amorphous Fe30Co26B44; ML-DFT-r2SCAN (remark: a learned potential made the glass); density 7.14 g/cc
Si26As7Te25Se42 glass; ML-r²SCAN+rVV10 (remark: a learned potential made the glass); density 3.90 g/cc
amorphous Ga20Ge13Se67; ML-r²SCAN+rVV10 (remark: a learned potential made the glass); density 4.43 g/cc
31.6In2O3·48.7SnO2·19.7SiO2 glass; ML-r²SCAN+rVV10 (remark: a learned potential made the glass); density 6.12 g/cc
58.7Al2O3·41.3ZrO2 glass; ML-r²SCAN+rVV10 (remark: a learned potential made the glass); density 3.90 g/cc
Si0.77Y0.18Ca0.05O1.029N0.554 glass; ML-r²SCAN+rVV10 (remark: a learned potential made the glass); density 3.20 g/cc
amorphous Hf87Lu13 oxynitride with 33% N; ML-r²SCAN+rVV10 (remark: a learned potential made the glass); density 9.90 g/cc
non-crystalline Co70B9P21; ML-DFT-r2SCAN (remark: a learned potential made the glass); density 7.78 g/cc